Calculated results with some random noise added

We ran approximate DFT-HSE06 on a complex of a titanium-on-gallium substitution and a nitrogen-on-oxygen substitution in β-gallium oxide and found that its association energy ((N_O–Ti_Ga)⁺² formed from N_O⁺¹ + Ti_Ga⁺¹, energy cost of separating the pair) is -0.49 eV.
When C on O's site next to Ca on Hf's site in monoclinic HfO2 (P21/c) is calculated with approximate DFT-HSE06 (remark: the host may rearrange around C_O–Ca_Hf(+4); the host may rearrange around C_O(+6); C_O(+6) may not be converged), the association energy ((C_O–Ca_Hf)⁺⁴ formed from C_O⁺⁶ + Ca_Hf⁻², energy cost of separating the pair) is 3.37 eV.
We ran approximate DFT-HSE06 on a complex of an interstitial fluorine atom and a silicon-on-carbon antisite in 4H-silicon carbide and found that its association energy (EF at midgap, energy cost of separating the pair) is 0.62 eV.